# A fitted model's guesses for materials that may not exist

compound  theory  minimum interfacial distance [Å]
SrSiO3(11-1)/InP(110)  ML-r²SCAN+rVV10  2.15
C2/m NiPS3(001) on Pnma Sb2Se3(100)  ML-r²SCAN+rVV10  3.52